Neural-network predictions for materials that may not exist (not first-principles results):

P-4m2 HgCdTe2(001) [zincblende (100)] on P-4m2 Ga2AsP(100) [zincblende (110)] by ML-r2SCAN+rVV10 (remark: this method failed a lab check) → separation work 0.38 J/m2
AlInN2(100) [wurtzite (11-20)]/InSe(0001) [P6_3/mmc] by ML-r2SCAN+rVV10 (remark: this method failed a lab check) → separation work 0.38 J/m2
LiPd(10-10)/Ti2GaN(10-10) by ML-r2SCAN+rVV10 (remark: this method failed a lab check) → separation work 2.48 J/m2
Ta(100)/SiGe(110) by ML-r2SCAN+rVV10 (remark: this method failed a lab check) → separation work 3.79 J/m2
TiSi2(021) [Cmcm]/Au(111), fit 3 by ML-r2SCAN+rVV10 (remark: this method failed a lab check) → separation work 2.44 J/m2
Fm-3m Ag(100) on C2/m AlNbO4(20-1) by ML-r2SCAN+rVV10 (remark: this method failed a lab check) → separation work 0.65 J/m2
Ag2MoO4(111)/Nb3Te(100) by ML-r2SCAN+rVV10 (remark: this method failed a lab check) → separation work 3.18 J/m2
BaO(100)/SrS(100), fit 2 by ML-r2SCAN+rVV10 (remark: this method failed a lab check) → separation work 0.49 J/m2
Fm-3m TbAs(100) on I4/mcm Fe2B(001) by ML-r2SCAN+rVV10 (remark: this method failed a lab check) → separation work 2.31 J/m2
LaMg(100)/Ni2Ge(100), fit 3 by ML-r2SCAN+rVV10 (remark: this method failed a lab check) → separation work 3.21 J/m2
Cu3Au(100)/AlP(110) by ML-r2SCAN+rVV10 (remark: this method failed a lab check) → separation work 2.01 J/m2
BaI2(001)/CuGaS2(101) by ML-r2SCAN+rVV10 (remark: this method failed a lab check) → separation work 0.45 J/m2
CuBr(100)/Nd2S3(101) by ML-r2SCAN+rVV10 (remark: this method failed a lab check) → separation work 0.86 J/m2
LaInO3(100)/NbAu2(10-11) by ML-r2SCAN+rVV10 (remark: this method failed a lab check) → separation work 2.17 J/m2
ZrN(100)/VN(100) by ML-r2SCAN+rVV10 (remark: this method failed a lab check) → separation work 1.99 J/m2
I-42d MgGeP2(110) on Pna21 ZnGeN2(010) by ML-r2SCAN+rVV10 (remark: this method failed a lab check) → separation work 1.71 J/m2